Machine-learning estimates for real and hypothetical materials.

Os(0001) on LaAlO3(11−20) (rhombohedral perovskite structure) was studied in ML-r2SCAN+rVV10 with HSE06 band edges, where its electron barrier equals 1.89 eV.
Within ML-r2SCAN+rVV10 with HSE06 band edges, a CoAl(110) coating on Al-terminated LiAlO2(101) is found to have an electron barrier of 2.99 eV.
Within ML-r2SCAN+rVV10 with HSE06 band edges, a Sn(100) coating on LiYF4(101) is found to have an electron barrier of 4.06 eV.
Within ML-r2SCAN+rVV10 with HSE06 band edges, an Y(0001) coating on rutile-structured GeO2(100) is found to have an electron barrier of 0.09 eV.
Within ML-r2SCAN+rVV10 with HSE06 band edges, V(110) on GaN(11−20) (wurtzite structure) is found to have an electron barrier of 0.85 eV.
Within ML-r2SCAN+rVV10 with HSE06 band edges, a Sn(100) coating on CaCO3(10−14) is found to have an electron barrier of 3.68 eV.
Within ML-r2SCAN+rVV10 with HSE06 band edges, a Ti(0001) coating on B2O3(01−11) is found to have an electron barrier of 3.19 eV.
Within ML-r2SCAN+rVV10 with HSE06 band edges, Pb(001) on SiO2(101) (α-cristobalite structure) is found to have an electron barrier of 3.37 eV.
Within ML-r2SCAN+rVV10 with HSE06 band edges, TiAl(101) on LaScO3(010) (orthorhombic perovskite structure) is found to have an electron barrier of 2.10 eV.
Within ML-r2SCAN+rVV10 with HSE06 band edges, Al(001) on ZrO2(110) (polar orthorhombic hafnia structure) is found to have an electron barrier of 1.30 eV.
a Pt3Sn(111) coating on La2SiO5(100) was studied in ML-r2SCAN+rVV10 with HSE06 band edges, where its electron barrier equals 3.40 eV.
Within ML-r2SCAN+rVV10 with HSE06 band edges, a Pb(001) coating on B2O3(01−11) is found to have an electron barrier of 2.64 eV.
Within ML-r2SCAN+rVV10 with HSE06 band edges, a Cu3Au(111) coating on ZnAl2O4(001) is found to have an electron barrier of 2.74 eV.
Within ML-r2SCAN+rVV10 with HSE06 band edges, an AgMg(110) coating on quartz-structured SiO2(0001) is found to have an electron barrier of 1.82 eV.
Within ML-r2SCAN+rVV10 with HSE06 band edges, an Ag(111) coating on Li3PO4(110) is found to have an electron barrier of 4.86 eV.
Within ML-r2SCAN+rVV10 with HSE06 band edges, a Nb(110) coating on Ti-terminated PbTiO3(100) is found to have an electron barrier of 0.31 eV.
a V(110) coating on SnO2(101) was studied in ML-r2SCAN+rVV10 with HSE06 band edges, where its electron barrier equals -0.31 eV.
Ni(111) on LiGaO2(100) (β-NaFeO2 structure) was studied in ML-r2SCAN+rVV10 with HSE06 band edges, where its electron barrier equals 1.85 eV.
a Ga(010) coating on LiF(001) was studied in ML-r2SCAN+rVV10 with HSE06 band edges, where its electron barrier equals 6.44 eV.
Within ML-r2SCAN+rVV10 with HSE06 band edges, CuAu(101) on CaSnO3(001) (orthorhombic perovskite structure) is found to have an electron barrier of 1.07 eV.
an In(101) coating on ThO2(111) was studied in ML-r2SCAN+rVV10 with HSE06 band edges, where its electron barrier equals 2.20 eV.
Al(001) on KTaO3(110) (cubic perovskite structure) was studied in ML-r2SCAN+rVV10 with HSE06 band edges, where its electron barrier equals -0.55 eV.
a Pb(001) coating on YVO4(110) was studied in ML-r2SCAN+rVV10 with HSE06 band edges, where its electron barrier equals 0.28 eV.
Ti(0001) on NaCl(001) (rock salt structure) was studied in ML-r2SCAN+rVV10 with HSE06 band edges, where its electron barrier equals 1.40 eV.